Note: every value here is a machine-learned estimate of the named method's result; none was calculated or measured. Some random noise has been added.

The surrogate r2SCAN data give the segregation energy per dopant atom for the As_Si substitutional defect sitting between the MnSi film and the SiGe(001) surface (remark: an idealized interface) as -1.05 eV.
If surrogate r2SCAN is used for the ScIr (relaxed from COD 1537629)/Si(111) interface with the P-on-Si substitution (remark: an idealized interface), the resulting segregation energy (dopant energy at the best interface site minus that inside the semiconductor) is about -0.96 eV.
Surrogate r2SCAN | a substitutional As atom at the plane of contact between ScSi (CrB type) and Ge(110) (remark: an idealized interface) | energy of segregation (dopant at the optimal interface site minus dopant in the semiconductor) | -1.4 eV
Result for one Ta atom in an interstitial position at the Cd (hcp)/Si(110) interface (remark: an idealized interface), surrogate r2SCAN level, segregation energy (negative when the best interface site is more stable than a site inside the semiconductor): -1.2 eV.
With the surrogate r2SCAN functional, the interface segregation energy for Pd on Si(001) with one S atom in place of a host Si atom at the interface (remark: an idealized interface) works out to about -2.5 eV.
Applied to a single As atom replacing Si in the interfacial region of Er/Si(001) (remark: an idealized interface), surrogate r2SCAN gives the best-site segregation energy as about -1.61 eV.
Method: surrogate r2SCAN; property: interface segregation energy (lowest-energy interface site minus semiconductor bulk site); structure: the Ni_i defect at the interface between Au3Zn and Si(111) (remark: an idealized interface); value: -0.7 eV.
In this work, the best-site segregation energy (interface minus semiconductor interior) for substitutional Sn where PdSi meets SiGe(110) (remark: an idealized interface) at the surrogate r2SCAN level is -0.3 eV.
The surrogate r2SCAN functional places the segregation energy per dopant atom for In substituting for Si at the plane of contact between HfMo2 and Si(110) (remark: an idealized interface) at about -2.4 eV.
Surrogate r2SCAN puts the interface segregation energy (referenced to the dopant inside the semiconductor, negative if the best interface site attracts it) for Ta at an interstitial site at the plane of contact between Ni2In3 and Si(001) (remark: an idealized interface) at about -2.0 eV.
